Values estimated by a neural network for real and hypothetical materials (not calculations)

| Formula | Symmetry | Case | Method | Remark | Result |
|---|---|---|---|---|---|
| amorphous Al54Ta28Ti10Si8 oxide | - | - | ML-DFT-r2SCAN | a learned potential made the glass | per-atom formation energy -3.04 eV/atom |
| cubic palladium aluminum germanide Pd4Al3Ge | Im-3m, no. 229 | - | ML-DFT-r2SCAN | - | average linear thermal expansion coefficient at 300 K 15.8 10⁻⁶/K |
| orthorhombic ZnSiP2 | Pna21, no. 33 | P_i center | ML-r²SCAN with HSE06 band edges | further charges may be stable | ε(+/0) − E_v 0.98 eV |
| monoclinic GaAlSeS2 | Cc, no. 9 | - | ML-DFT-r2SCAN | - | hole eff. mass 1.52 mₑ |